Formula  Symmetry  Case  Method  IP [eV]
SrCaScO3Cl  No. 160  (10-17) slab  ML-r²SCAN+rVV10  4.98
Mg2TeSe  No. 59  (001) slab  ML-r²SCAN+rVV10  5.36
KNbO3  P4/mbm  (101) surface  ML-DFT (r2SCAN)  5.84
Al2Se3O12  No. 60  (010) slab  ML-DFT (r2SCAN)  9.05
GaGe3N5  No. 33  (010) slab  ML-DFT (r2SCAN)  5.97
GeSe  P42/mmc  (001) surface  ML-DFT (r2SCAN)  4.62
Cs2MgSnSe4  No. 121  (001) slab  ML-r²SCAN+rVV10  3.75
ZnBe2Se3  No. 9  (010) slab  ML-DFT (r2SCAN)  6.16